Estimates, from a fitted model

For each compound: ML-estimated elastic constant C33 [GPa]; ML-estimated highest phonon frequency [cm⁻¹]; ML-estimated shear modulus μ [gigapascals]; ML-estimated Debye temperature [kelvin]
CaIF (P4/nmm) = 19.8 350 15.1 210
AlVO4 (I41/amd) = 249 990 72 660
Mn0.98Pb0.004Mg0.006Ca0.01CO3 = 130 1400 47.3 520
Ca0.98Sr0.02H2O2 = 35.3 3800 20.8 410
Mn0.98Mg0.01Ca0.01Na0.08C0.92O3 = 135 1400 46.4 520
Tb2SeF4 = 148 460 47.2 320
Sr6Mn4Ga4Re3S22 = 78 440 23.2 260
AgPAu = 153 330 26.2 190
AgNdF4 = 119 410 27.1 280
LiNbSe3 = 82 330 19.3 220
Sc0.92Ga0.08 = 99 250 33.3 340
YCrSe3 (P6_3cm) = 112 270 33.4 270
KLiSeO4 = 56 940 15.4 310
Ti2.99Cr0.01Al = 222 320 58 490
V4N5 = 586 700 159 760
GaCO3 = 150 1500 60 560